Rough figures, taken from calculations and perturbed at random.

For Cr migration by the interstitial mechanism in SnO (P4/nmm, tetragonal, charge 0, unpaired electrons: 2) (remark: At the lowest form or the saddle a carrier is only weakly bound, and spreads over much of the supercell; If the spin changes on the way, to 4 unpaired electrons, the barrier in r2SCAN in the smaller cell could be as low as 1.52 eV), the upper-bound estimate of the three-dimensional migration energy barrier at the approximate r²SCAN level of theory is 1.80 eV.
Note that the approximate r²SCAN change in the band discontinuities (GaAs minus germanium) for Se in place of Ge at the interface of GaAs on Ge(001) (0.78×10¹⁴ per cm²) is about 0.17 eV.
For SnSe$_{2}$/ZrNI bilayer (remark: this method failed a lab check: barrier for holes), the valence band discontinuity ΔE$_{v}$ (positive if higher in ZrNI) expected from approximate r²SCAN+rVV10 with HSE06 band edges is about 1.64 eV.
The short answer is that the approximate r²SCAN lowest energy found relative to the nearest-neighbour configuration for defects 5.02 Å apart in charge state +1 for the O vacancy neighboring a substitutional Sc impurity at the Zr site in monoclinic zirconium oxide is about 0.7 eV.
The approximate r²SCAN Arrhenius activation energy for diffusion for vacancy-assisted diffusion of substitutional Nb on Pt sites in fcc platinum (remark: The lowest form has the vacancy as far from the guest as the definition allows, so they may repel, and be kept together only by the definition) is about 2.0 eV.
Method: approximate r²SCAN; property: Gibbs energy of GB segregation; structure: Pb in Ag at 650 K; value: -0.51 eV.
As for Al on Si's site next to Hf on Si's site in α-quartz SiO2 (P3221), the binding energy E$_{b}$ (neutral pair from neutral constituents, positive = bound) with approximate HSE06 comes out at 0.94 eV.
If you need the (-/0) thermodynamic transition level above the valence band edge for an interstitial O atom neighboring substitutional Au in diamond cubic elemental silicon, approximate r²SCAN gives about 0.0 eV.
For a V$_{2}$AlC (0001) contact on Cs$_{2}$PtC$_{2}$ (10$\bar{1}$0) (remark: this method failed a lab check: a barrier's change between two metals on one substrate), we find the approximate r²SCAN+rVV10 with HSE06 band edges n-SBH to be 1.8 eV.
We consider the O vacancy neighboring a substitutional Zr impurity at the Hf site in ferroelectric orthorhombic hafnium dioxide, for which the approximate PBE0 (0/+) thermodynamic transition level above the valence band edge is 4.65 eV.
Q: What is the approximate HSE06 binding energy E$_{b}$ (neutral pair from neutral constituents, positive = bound) for a substitutional Y impurity at the Al site neighboring a substitutional Y impurity at the Al site in α-aluminium oxide (#167)? A: about 0.21 eV.
Going by approximate r²SCAN+rVV10 with HSE06 band edges, the p-SBH for a Ta$_{2}$B (101) contact on Ga$_{2}$AsP (100) [zincblende (110)] (remark: this method failed a lab check: a barrier's change between two metals on one substrate) should be about 1.18 eV.
Entry for the monolayer WSe$_{2}$/Re (0001) interface: approximate r²SCAN+rVV10 rigid work of separation = about 0.72 J/m2.
This section concerns Mg$_{i}$ migration in hexagonal boron nitride (q=+2), whose (0 0 1) in-plane migration barrier in approximate HSE06 is about 0.7 eV.
For an interstitial H atom neighboring a substitutional La impurity at the Hf site in hafnium zirconate (#7, compositionally ordered alloy), the (0/+) thermodynamic transition level below the conduction band edge at the approximate HSE06 level of theory is 5.3 eV.
For reference, the approximate r²SCAN E$_{seg}$ per defect for a (20$\bar{2}$1) GB in Ru with S inserted in interstice 3 is -0.73 eV.
